ML estimates for real and hypothetical materials (not calculations)

When Sc2Al3Sn2 (C2/m) is calculated with ML-r2SCAN, the single-crystal elastic constant C66 is 53 GPa.
When Al4Ga2Se6Te6Zn3 (P-1) is calculated with ML-r²SCAN+rVV10, the single-crystal elastic constant C66 is 22 GPa.
When CoFeNi2P12 (Cc) is calculated with ML-r2SCAN, the single-crystal elastic constant C66 is 112 GPa.
We ran ML-r2SCAN on Ac2Mo3O16Te2 (C2/c) and found that its single-crystal elastic constant C66 is 29 GPa.